Estimates, from a fitted model

Each compound, then its ML-estimated bulk modulus [GPa]
PdCd2 = 84
Pd2Cr2N = 181
Sm2CaAl2O7 = 173
MnKTe4 = 19.0
Sr2Br3 = 25.0
TiHfTeP = 105
Pb5CoDy = 57
CuMn3Sr3O10 = 126
AlKGe2O6 = 83
Cu4H5Rh = 94
B0.75C0.25N0.67 = 234
Ti4.508Hf0.6Si2.165Ga0.727 = 133
Pb2Ho2O7 = 167
ZnBr2O6 = 20.8
CaH2Se2 = 20.3
Mg0.92Pd4Sb2.57Sn9.43 (#204) = 81
TaCu2 = 180
Be3Ga2Si6O18 = 173
H2Pb4CBr6O4 = 25.6
PrLiS2 = 53
Cr0.28W0.72 = 282
In2LaO4 = 147
Ca2TiOsO6 = 183
CoSb2Se4 = 31.7
NdCo7O12 = 225
YCu1.66Al10.34 = 89
O0.25N0.75 = 8.1
MgSb2Se4 = 30.8
BaSH2O5 = 41.5
Ti0.97Er0.03 = 101
Ga1.7Cu0.3Se2.5 = 47.7
YSi1.5364Ge0.1336 = 88